Surrogate-model predictions

We ran ML-r²SCAN+rVV10 on I4/mcm Cr5B3(101) on Cmcm Zr3AlN(001) and found that its interfacial work of separation is 4.43 J/m2.

We ran ML-r²SCAN+rVV10 on CoAl(110)/Pt3Ge(112) and found that its interfacial work of separation is 3.87 J/m2.

We ran ML-r²SCAN+rVV10 on WO3(001)/La2Sn2O7(100) and found that its interfacial work of separation is 1.19 J/m2.

When CuAl2(101)/Te(10-10) is calculated with ML-r²SCAN+rVV10 (remark: this method failed a lab check: work of separation), the interfacial work of separation is 1.08 J/m2.

When NbTe4(110)/Ca3SiO(001) is calculated with ML-r²SCAN+rVV10 (remark: this method failed a lab check: work of separation), the interfacial work of separation is 1.48 J/m2.

When MnSb(10-10)/TiAl(001) is calculated with ML-r²SCAN+rVV10, the interfacial work of separation is 3.03 J/m2.

We ran ML-r²SCAN+rVV10 on MoP(0001)/Si(100) (remark: this method failed a lab check: work of separation) and found that its interfacial work of separation is 4.31 J/m2.

We ran ML-r²SCAN+rVV10 on NiSi2(111)/Pt(100) and found that its interfacial work of separation is 4.45 J/m2.

When BaAu2P4(001)/hexagonal BN(0001) is calculated with ML-r²SCAN+rVV10, the interfacial work of separation is 0.3 J/m2.

We ran ML-r²SCAN+rVV10 on LuNiSb(100)/Ca2AsI(10-14) and found that its interfacial work of separation is 1.52 J/m2.

We ran ML-r²SCAN+rVV10 on HfO2(010) (Pbca)/BiOF(001) and found that its interfacial work of separation is 1.99 J/m2.

When hexagonal Co(0001)/Mo3Ge(100) is calculated with ML-r²SCAN+rVV10, the interfacial work of separation is 4.11 J/m2.

When SrNbO3(010)/NaTmS2(10-14) is calculated with ML-r²SCAN+rVV10 (remark: this method failed a lab check: work of separation), the interfacial work of separation is 1.9 J/m2.

We ran ML-r²SCAN+rVV10 on Cmcm LaRh(001) on P21/c MoO2(100) and found that its interfacial work of separation is 1.8 J/m2.

When Fm-3m NiSi2(111) on Pm-3m SmRh(110) is calculated with ML-r²SCAN+rVV10, the interfacial work of separation is 2.9 J/m2.

We ran ML-r²SCAN+rVV10 on FeCo(110)/Ir2Si(100) and found that its interfacial work of separation is 4.05 J/m2.

We ran ML-r²SCAN+rVV10 on Pa-3 PdSb2(100) on P4/mmm MnGa(001) and found that its interfacial work of separation is 2.36 J/m2.

We ran ML-r²SCAN+rVV10 on the NaCl(110) (rock salt structure)/TiN(001) interface (remark: this method failed a lab check: a work of adhesion's change between two substrates) and found that its interfacial work of separation is 0.43 J/m2.

When Sr2Ta2O7(010)/CoAl2O4(100) is calculated with ML-r²SCAN+rVV10, the interfacial work of separation is 1.33 J/m2.

We ran ML-r²SCAN+rVV10 on Cu2SnTe3(010)/ZnCl2(100) (remark: this method failed a lab check: work of separation) and found that its interfacial work of separation is 0.54 J/m2.

We ran ML-r²SCAN+rVV10 on InTaO4(010)/V2O5(001) and found that its interfacial work of separation is 0.25 J/m2.

When Im-3m Nb(110) on Cmcm InPO4(011) is calculated with ML-r²SCAN+rVV10 (remark: this method failed a lab check: work of separation), the interfacial work of separation is 2.61 J/m2.

We ran ML-r²SCAN+rVV10 on the HfO2(100) (polar orthorhombic hafnia structure)/Cd(0001) interface (remark: this method failed a lab check: a work of adhesion's change between two substrates) and found that its interfacial work of separation is 0.55 J/m2.

When YB12(111)/Sr3P2O8(0001) is calculated with ML-r²SCAN+rVV10 (remark: this method failed a lab check: work of separation), the interfacial work of separation is 0.52 J/m2.

We ran ML-r²SCAN+rVV10 on Pd(100)/HfSe3(001) (remark: this method failed a lab check: work of separation) and found that its interfacial work of separation is 1.67 J/m2.

We ran ML-r²SCAN+rVV10 on Au(110)/GaSb(110) (remark: this method failed a lab check: work of separation) and found that its interfacial work of separation is 1.5 J/m2.

We ran ML-r²SCAN+rVV10 on Ti(10-11)/Cr2AlC(0001) and found that its interfacial work of separation is 4.99 J/m2.

We ran ML-r²SCAN+rVV10 on Ir2Si(010)/FeCo(110) and found that its interfacial work of separation is 4.44 J/m2.

We ran ML-r²SCAN+rVV10 on R-3m Sb2Te2Se(0001) on P42/nmc ZrO2(101) and found that its interfacial work of separation is 0.34 J/m2.

When Cu2HgSiSe4(010)/Nd2O2S(0001) is calculated with ML-r²SCAN+rVV10, the interfacial work of separation is 0.7 J/m2.

We ran ML-r²SCAN+rVV10 on Ni2In3(0001)/MgB2(10-10) and found that its interfacial work of separation is 2.19 J/m2.

When RbCl(100)/AlTaO4(010) is calculated with ML-r²SCAN+rVV10, the interfacial work of separation is 0.88 J/m2.